Estimated by a model fitted to DFT

- cubic GaN (111)A covered by cubic BP (111)B: ML-predicted r²SCAN+rVV10 work of separation 4.86 J/m²
- rhombohedral TlSbTe$_2$ (01-12) covered by cubic Ta (111): ML-predicted r²SCAN+rVV10 (remark: this method failed a lab check: work of separation) work of separation 3.14 J/m²
- cubic KMgF$_3$ (100) covered by tetragonal YSi$_2$ (001): ML-predicted r²SCAN+rVV10 (remark: this method failed a lab check: work of separation) work of separation 0.47 J/m²
- YTaO$_4$ (−111) (M′-fergusonite type) with a Li (110) overlayer: ML-predicted r²SCAN+rVV10 (remark: this method failed a lab check: a work of adhesion's change between two substrates) work of separation 1.2 J/m²
- PdSi (111) (MnP type) with a Pd (001) overlayer: ML-predicted r²SCAN+rVV10 (remark: this method has passed no lab check, and failed one on pairs that react) work of separation 4.05 J/m²
- cubic Na$_2$O (110) covered by orthorhombic CoGe$_2$ (201): ML-predicted r²SCAN+rVV10 (remark: this method failed a lab check: work of separation) work of separation 1.37 J/m²
- P63/mcm Zr5Al3C(10-10) on F-43m ZnSe(110): ML-predicted r²SCAN+rVV10 (remark: this method failed a lab check: work of separation) work of separation 1.65 J/m²
- hexagonal Hf (10-11) covered by cubic PdAs$_2$ (100): ML-predicted r²SCAN+rVV10 work of separation 3.57 J/m²
- monoclinic ScTaO$_4$ (11-1) covered by rhombohedral Ni$_3$C (10-14): ML-predicted r²SCAN+rVV10 (remark: this method failed a lab check: work of separation) work of separation 1.34 J/m²
- monoclinic PbTi$_3$O$_7$ (001) covered by cubic TbMg (100): ML-predicted r²SCAN+rVV10 (remark: this method failed a lab check: work of separation) work of separation 3.51 J/m²
- SiO$_2$ (101) [P4$_1$2$_1$2] covered by trigonal MgBe$_2$N$_2$ (0001): ML-predicted r²SCAN+rVV10 work of separation 2.05 J/m²
- Cmcm ZrSi2(001) on C2/m NbTe2(10-1): ML-predicted r²SCAN+rVV10 work of separation 1.16 J/m²